A fitted model's guesses for real and hypothetical materials (not first-principles results).

Task: estimate the ML-r²SCAN+U shifted to the HSE06 gap result for BaPtO3 (P63/mmc).
Answer: 589 nm birefringence 0.3

Q: What does ML-r²SCAN+rVV10 shifted to the HSE06 gap give for C16H13ClO2 (P1)?
A: The 589 nm birefringence is 0.4.

Q: What does ML-r²SCAN shifted to the HSE06 gap give for Y₆Na₃N₃O₁₇ (P2₁)?
A: The 589 nm birefringence is 0.05.

Q: What does ML-r²SCAN+rVV10 shifted to the HSE06 gap give for Li2GeSnTe4 (P-1)?
A: The 589 nm birefringence is 0.7.

Task: estimate the ML-r²SCAN shifted to the HSE06 gap+SOC result for InPaSr₂Sb₄ (P2/m).
Answer: 589 nm birefringence 0.5

Q: What does ML-r²SCAN shifted to the HSE06 gap give for LiMg6AuN3F7 (C2/c)?
A: The 589 nm birefringence is 0.4.

Task: estimate the ML-r²SCAN+rVV10 shifted to the HSE06 gap result for C₁₃H₁₄F₂SiTh (P1̄).
Answer: 589 nm birefringence 0.3

Task: estimate the ML-r²SCAN+rVV10 shifted to the HSE06 gap result for Fr₃H₂I (P3̄m1).
Answer: 589 nm birefringence 0.009

Q: What does ML-r²SCAN shifted to the HSE06 gap give for Sr2RuO5 (Pnma)?
A: The 589 nm birefringence is 0.6.

Q: What does ML-r²SCAN+rVV10 shifted to the HSE06 gap give for HgLu₂SiO₆ (P2₁/c)?
A: The 589 nm birefringence is 0.08.

Task: estimate the ML-r²SCAN shifted to the HSE06 gap result for Mo₂YNaO₈ (P1̄).
Answer: 589 nm birefringence 0.07

Q: What does ML-r²SCAN+U shifted to the HSE06 gap give for Cu₂CrV₇Nb₈Be₁₄O₄₈ (R3)?
A: The 589 nm birefringence is 0.3.

Task: estimate the ML-r²SCAN+rVV10 shifted to the HSE06 gap result for TeSeO₂F₄ (P2₁).
Answer: 589 nm birefringence 0.11

Q: What does ML-r²SCAN+U shifted to the HSE06 gap give for VNb₃Ca₂O₁₂ (Pc)?
A: The 589 nm birefringence is 0.11.

Q: What does ML-r²SCAN shifted to the HSE06 gap give for ScNaF₄ (I4₁/a)?
A: The 589 nm birefringence is 0.017.

Q: What does ML-r²SCAN+U shifted to the HSE06 gap give for MoMn₂CaZn₄O₁₂ (R3m)?
A: The 589 nm birefringence is 0.06.

Task: estimate the ML-r²SCAN shifted to the HSE06 gap result for CaSnO3 (C2/c).
Answer: 589 nm birefringence 0.03

Q: What does ML-r²SCAN shifted to the HSE06 gap give for PuPa2O7 (R-3m)?
A: The 589 nm birefringence is 0.07.

Q: What does ML-r²SCAN shifted to the HSE06 gap+SOC give for CsCuSiS3 (P-1)?
A: The 589 nm birefringence is 0.3.

Q: What does ML-r²SCAN+rVV10 shifted to the HSE06 gap give for CdZnMnTe3 (Imm2)?
A: The 589 nm birefringence is 0.04.

Q: What does ML-r²SCAN shifted to the HSE06 gap give for Tl₂Ti₂MgK₂Se₂O₁₃ (P1̄)?
A: The 589 nm birefringence is 0.06.

Task: estimate the ML-r²SCAN shifted to the HSE06 gap+SOC result for CsP(CO3)2 (C2/c).
Answer: 589 nm birefringence 0.12

Q: What does ML-r²SCAN+rVV10 shifted to the HSE06 gap give for Y₃LaS₆ (P2₁/m)?
A: The 589 nm birefringence is 0.03.

Task: estimate the ML-r²SCAN+U shifted to the HSE06 gap result for Sr2BiVSe6 (P1).
Answer: 589 nm birefringence 0.6

Q: What does ML-r²SCAN shifted to the HSE06 gap give for CaYO₄ (P1̄)?
A: The 589 nm birefringence is 0.17.

Q: What does ML-r²SCAN+rVV10 shifted to the HSE06 gap give for Ag2MgHfS4 (I-42m)?
A: The 589 nm birefringence is 0.10.

Task: estimate the ML-r²SCAN+rVV10 shifted to the HSE06 gap result for C2H8Br3NCe (Pna21).
Answer: 589 nm birefringence 0.04

Q: What does ML-r²SCAN shifted to the HSE06 gap+SOC give for Ag₂SCl₆ (R3̄)?
A: The 589 nm birefringence is 0.17.

Task: estimate the ML-r²SCAN shifted to the HSE06 gap+SOC result for TlICl₂ (C2/m).
Answer: 589 nm birefringence 0.7

Q: What does ML-r²SCAN+rVV10 shifted to the HSE06 gap give for K₅OI₂Cl (Immm)?
A: The 589 nm birefringence is 0.016.

Task: estimate the ML-r²SCAN+rVV10 shifted to the HSE06 gap result for CsTlK₂Br₄ (P2/m).
Answer: 589 nm birefringence 0.013

Q: What does ML-r²SCAN+rVV10 shifted to the HSE06 gap give for C₁₆H₁₆CuBr₂O₁₀ (P1̄)?
A: The 589 nm birefringence is 0.3.